Within ML-r²SCAN with hybrid band edges, the interface between a-Ti0.6Be0.4O1.37Ta0.15 and GaN (remark: a learned potential made the glass; this method failed a lab check) is found to have a conduction band discontinuity (insulator relative to the semiconductor) of 0.74 eV.

the interface between a-Sc0.8Ho0.2O1.09N0.27 and single-layer WS2 was studied in ML-r²SCAN with hybrid band edges (remark: a learned potential made the glass; this method failed a lab check; 4f levels left out), where its conduction band discontinuity (insulator relative to the semiconductor) equals 2.42 eV.

Within ML-r²SCAN with hybrid band edges, the interface between a-Y2Zr2O7 and Si (remark: a learned potential made the glass; this method failed a lab check) is found to have a conduction band discontinuity (insulator relative to the semiconductor) of 1.48 eV.

Within ML-r²SCAN with hybrid band edges, the interface between a-Nb0.7Si0.3O2.01N0.22 and GaN (remark: a learned potential made the glass; this method failed a lab check) is found to have a conduction band discontinuity (insulator relative to the semiconductor) of 0.87 eV.

Within ML-r²SCAN with hybrid band edges, the interface between a-Al0.7Y0.3O1.5 and 4H-SiC (remark: a learned potential made the glass; this method failed a lab check) is found to have a conduction band discontinuity (insulator relative to the semiconductor) of 0.84 eV.

Within ML-r²SCAN with hybrid band edges, amorphous Nb0.7Hf0.3O2.35 on 4H-SiC (remark: a learned potential made the glass; this method failed a lab check) is found to have a conduction band discontinuity (insulator relative to the semiconductor) of -0.09 eV.

Within ML-r²SCAN with hybrid band edges, the interface between a-V2O5 and GaN (remark: a learned potential made the glass; this method failed a lab check) is found to have a conduction band discontinuity (insulator relative to the semiconductor) of 0.59 eV.

Within ML-r²SCAN with hybrid band edges, the interface between a-Y0.8Sr0.2O1.4 and 4H-SiC (remark: a learned potential made the glass; this method failed a lab check) is found to have a conduction band discontinuity (insulator relative to the semiconductor) of -0.24 eV.

amorphous Sc1O1.09N0.27 on InGaAs2 was studied in ML-r²SCAN with hybrid band edges (remark: a learned potential made the glass; this method failed a lab check), where its conduction band discontinuity (insulator relative to the semiconductor) equals 2.35 eV.

the interface between a-La0.6Al0.4O0.91N0.39 and single-layer MoS2 was studied in ML-r²SCAN with hybrid band edges (remark: a learned potential made the glass; this method failed a lab check), where its conduction band discontinuity (insulator relative to the semiconductor) equals 2.69 eV.

Within ML-r²SCAN with hybrid band edges, the interface between a-Si0.6Al0.4O1.1N0.47 and GaAs (remark: a learned potential made the glass; this method failed a lab check) is found to have a conduction band discontinuity (insulator relative to the semiconductor) of 2.93 eV.

Within ML-r²SCAN with hybrid band edges, the interface between a-La2Sn2O7 and SiGe (remark: a learned potential made the glass; this method failed a lab check) is found to have a conduction band discontinuity (insulator relative to the semiconductor) of 0.53 eV.

Within ML-r²SCAN with hybrid band edges, the interface between a-Be0.6Tb0.4O1.2 and 4H-SiC (remark: a learned potential made the glass; this method failed a lab check; 4f levels left out) is found to have a conduction band discontinuity (insulator relative to the semiconductor) of 0.94 eV.

Within ML-r²SCAN with hybrid band edges, the interface between a-Lu0.6Si0.4S1.24N0.31 and Ge (remark: a learned potential made the glass; this method failed a lab check) is found to have a conduction band discontinuity (insulator relative to the semiconductor) of 2.18 eV.

the interface between a-La0.8Al0.2O1.5 and AlGaAs2 was studied in ML-r²SCAN with hybrid band edges (remark: a learned potential made the glass; this method failed a lab check), where its conduction band discontinuity (insulator relative to the semiconductor) equals 1.48 eV.

Within ML-r²SCAN with hybrid band edges, the interface between a-Nb2O5 and single-layer MoTe2 (remark: a learned potential made the glass; this method failed a lab check) is found to have a conduction band discontinuity (insulator relative to the semiconductor) of -0.29 eV.

the interface between a-SrO and Ge7Sn was studied in ML-r²SCAN with hybrid band edges (remark: a learned potential made the glass; this method failed a lab check), where its conduction band discontinuity (insulator relative to the semiconductor) equals 2.04 eV.

Within ML-r²SCAN with hybrid band edges, amorphous Ca0.6Ti0.4O1.02N0.25 on GaN (remark: a learned potential made the glass; this method failed a lab check) is found to have a conduction band discontinuity (insulator relative to the semiconductor) of 1.31 eV.

amorphous Si0.6Mg0.4O1.6 on 4H-SiC was studied in ML-r²SCAN with hybrid band edges (remark: a learned potential made the glass; this method failed a lab check), where its conduction band discontinuity (insulator relative to the semiconductor) equals 2.07 eV.

the interface between a-GaScO3 and GaN was studied in ML-r²SCAN with hybrid band edges (remark: a learned potential made the glass; this method failed a lab check), where its conduction band discontinuity (insulator relative to the semiconductor) equals 1.18 eV.

the interface between a-Zr0.8Be0.2O1.8 and GaAs was studied in ML-r²SCAN with hybrid band edges (remark: a learned potential made the glass; this method failed a lab check), where its conduction band discontinuity (insulator relative to the semiconductor) equals 1.66 eV.

the interface between a-Si0.8Zr0.2O2 and 4H-SiC was studied in ML-r²SCAN with hybrid band edges (remark: a learned potential made the glass; this method failed a lab check), where its conduction band discontinuity (insulator relative to the semiconductor) equals 2.38 eV.

the interface between a-La0.9Sr0.1O1.45 and Si was studied in ML-r²SCAN with hybrid band edges (remark: a learned potential made the glass; this method failed a lab check), where its conduction band discontinuity (insulator relative to the semiconductor) equals 1.65 eV.

Within ML-r²SCAN with hybrid band edges, the interface between a-Lu0.6La0.4O1.5 and 4H-SiC (remark: a learned potential made the glass; this method failed a lab check) is found to have a conduction band discontinuity (insulator relative to the semiconductor) of 0.06 eV.

Within ML-r²SCAN with hybrid band edges, the interface between a-Si0.7Ga0.3O1.85 and Ge (remark: a learned potential made the glass; this method failed a lab check) is found to have a conduction band discontinuity (insulator relative to the semiconductor) of 3.03 eV.

the interface between a-Zn0.6Ti0.4O1.4 and SiGe was studied in ML-r²SCAN with hybrid band edges (remark: a learned potential made the glass; this method failed a lab check), where its conduction band discontinuity (insulator relative to the semiconductor) equals 0.95 eV.

the interface between a-Ca0.9Ti0.1O1.1 and InAs was studied in ML-r²SCAN with hybrid band edges (remark: a learned potential made the glass; this method failed a lab check), where its conduction band discontinuity (insulator relative to the semiconductor) equals 3.02 eV.

Within ML-r²SCAN with hybrid band edges, amorphous Pr0.9Si0.1O1.55 on 4H-SiC (remark: a learned potential made the glass; this method failed a lab check; 4f levels left out) is found to have a conduction band discontinuity (insulator relative to the semiconductor) of 0.32 eV.

Within ML-r²SCAN with hybrid band edges, amorphous La0.8Ti0.2O1.16N0.29 on GaAs (remark: a learned potential made the glass; this method failed a lab check) is found to have a conduction band discontinuity (insulator relative to the semiconductor) of 1.56 eV.

amorphous Sm0.7Ba0.3O0.82N0.35 on GaN was studied in ML-r²SCAN with hybrid band edges (remark: a learned potential made the glass; this method failed a lab check; 4f levels left out), where its conduction band discontinuity (insulator relative to the semiconductor) equals 0.38 eV.

Within ML-r²SCAN with hybrid band edges, the interface between a-Sc0.6Nd0.4O1.09N0.27 and 4H-SiC (remark: a learned potential made the glass; this method failed a lab check; 4f levels left out) is found to have a conduction band discontinuity (insulator relative to the semiconductor) of 0.11 eV.

Within ML-r²SCAN with hybrid band edges, amorphous B0.7Al0.3O1.5 on monolayer MoS2 (remark: a learned potential made the glass; this method failed a lab check) is found to have a conduction band discontinuity (insulator relative to the semiconductor) of 3.16 eV.